Machine-learning estimates, not calculations

## cubic HoTl (100)/cubic LaN (100) stack
ML-predicted r2SCAN+rVV10 results
remark: this method failed a lab check: work of separation
work of separation W_sep: 2.3 J m⁻²